Machine-learning estimates, not calculations

With ML-HSE, we obtain for Se on O's site next to Sn on Ce's site in ceria (CeO2) (Fm-3m) an association energy (isolated defects minus complex) for Se_{O}^{••••••} + Sn_{Ce}^{×} ⇌ (Se_{O}-Sn_{Ce})^{••••••} of 0.91 eV.
Calculations on F on O's site next to S on O's site in alpha-Al2O3 (R-3c) with ML-estimated HSE yield an association energy (isolated defects minus complex) for F_{O}′ + S_{O}^{×} ⇌ (F_{O}-S_{O})′ of 0.78 eV.
With ML-predicted HSE, we obtain for the scandium-scandium pair (Sc_{Cd}–Sc_{Cd}) in sphalerite-type cadmium telluride an association energy (isolated defects minus complex) for Sc_{Cd}^{•} + Sc_{Cd}^{•} ⇌ (Sc_{Cd}-Sc_{Cd})^{••} of -0.22 eV.
Calculations on the gold-gold pair (Au_{Si}–Au_{Si}) in diamond cubic silicon with ML-predicted HSE yield an association energy (isolated defects minus complex) for Au_{Si}′ + Au_{Si}′ ⇌ (Au_{Si}-Au_{Si})′′ of 1.27 eV.
With ML-HSE, we obtain for the beryllium-oxygen pair (Be_{Ga}–O_{i}) in α-gallium nitride an association energy (isolated defects minus complex) for Be_{Ga}^{×} + O_{i}^{×} ⇌ (Be_{Ga}-O_{i})^{×} of 1.43 eV.
With ML-predicted HSE, we obtain for the beryllium-manganese pair (Be_{Zr}–Mn_{i}) in ordered Hf0.5Zr0.5O2 (Pc) (an ordered alloy) an association energy (isolated defects minus complex) for neutral defects of 6.24 eV.
Calculations on the nitrogen-oxygen pair (N_{C}–O_{i}) in carbon (Fd-3m) with ML-estimated HSE yield an association energy (isolated defects minus complex) for N_{C}^{•} + O_{i}^{×} ⇌ (N_{C}-O_{i})^{•} of 1.26 eV.
With estimated HSE, we obtain for the lutetium-scandium pair (Lu_{Si}–Sc_{Si}) in sinoite (disilicon dinitride oxide) an association energy (isolated defects minus complex) for Fermi energy at mid-gap of -0.66 eV.
Calculations on B on W's site next to interstitial H in 2H-WSe2 (P63/mmc) with ML-HSE yield an association energy (isolated defects minus complex) for B_{W}′ + H_{i}^{•} ⇌ (B_{W}-H_{i})^{×} of 0.97 eV.
With surrogate HSE, we obtain for the nitrogen-phosphorus pair (N_{O}–P_{O}) in monoclinic gallium oxide an association energy (isolated defects minus complex) for N_{O}′ + P_{O}^{•} ⇌ (N_{O}-P_{O})^{×} of 1.75 eV.
With ML-HSE, we obtain for Ba on Si's site next to Mg on Hf's site in HfSiO4 (I41/amd) an association energy (isolated defects minus complex) for Ba_{Si}′ + Mg_{Hf}′′ ⇌ (Ba_{Si}-Mg_{Hf})′′′ of 0.37 eV.
Calculations on the molybdenum-tellurium pair (Mo_{In}–Te_{O}) in bixbyite indium oxide with estimated HSE yield an association energy (isolated defects minus complex) for Mo_{In}^{•} + Te_{O}^{×} ⇌ (Mo_{In}-Te_{O})^{•} of 0.51 eV.
With estimated HSE, we obtain for the lutetium-cobalt pair (Lu_{Hf}–Co_{i}) in monoclinic hafnium oxide an association energy (isolated defects minus complex) for Lu_{Hf}′ + Co_{i}^{•} ⇌ (Lu_{Hf}-Co_{i})^{×} of 0.41 eV.
Calculations on the strontium-cobalt pair (Sr_{Zn}–Co_{i}) in wurtzite zinc oxide with ML-HSE yield an association energy (isolated defects minus complex) for Fermi energy at the valence band edge of 0 eV.
Calculations on Sn on Mo's site next to Ta on Mo's site in 2H-MoS2 (P63/mmc) with ML-estimated HSE yield an association energy (isolated defects minus complex) for Sn_{Mo}^{×} + Ta_{Mo}′ ⇌ (Sn_{Mo}-Ta_{Mo})′ of -0.07 eV.
With ML-estimated HSE, we obtain for the vacancy-sodium pair (v_{C}–Na_{i}) in 4H-silicon carbide an association energy (isolated defects minus complex) for v_{C}^{×} + Na_{i}^{•} ⇌ (v_{C}-Na_{i})^{•} of 1.08 eV.
With ML-estimated HSE, we obtain for the calcium-cadmium pair (Ca_{Zr}–Cd_{Zr}) in monoclinic zirconia an association energy (isolated defects minus complex) for Ca_{Zr}^{×} + Cd_{Zr}′ ⇌ (Ca_{Zr}-Cd_{Zr})′ of 1 eV.
With ML-predicted HSE, we obtain for Ag on Ga's site next to Ti on Ga's site in zinc-blende GaSb (F-43m) an association energy (isolated defects minus complex) for Fermi energy at mid-gap of 0.47 eV.
Calculations on the nitrogen-chromium pair (N_{O}–Cr_{i}) in IGZO (P2/m) (an ordered alloy) with ML-HSE yield an association energy (isolated defects minus complex) for N_{O}^{×} + Cr_{i}^{••} ⇌ (N_{O}-Cr_{i})^{••} of 1.23 eV.
Calculations on the chlorine-sodium pair (Cl_{O}–Na_{Y}) in cubic yttrium oxide with ML-predicted HSE yield an association energy (isolated defects minus complex) for Fermi energy at the conduction band edge of 0.48 eV.
Calculations on the niobium-tin pair (Nb_{Al}–Sn_{Al}) in w-aluminum nitride with ML-estimated HSE yield an association energy (isolated defects minus complex) for Fermi energy at the valence band edge of -1.02 eV.
Calculations on the carbon-niobium pair (C_{O}–Nb_{Ti}) in rutile titanium dioxide with ML-predicted HSE yield an association energy (isolated defects minus complex) for Fermi energy at mid-gap of -0.09 eV.
With ML-predicted HSE, we obtain for Y on Sn's site next to interstitial C in α-SnO (P4/nmm) an association energy (isolated defects minus complex) for neutral defects of 0.43 eV.
Calculations on the indium-potassium pair (In_{Ga}–K_{Ga}) in CuAu-type In0.5Ga0.5As (an ordered alloy) with ML-estimated HSE yield an association energy (isolated defects minus complex) for neutral defects of 0.07 eV.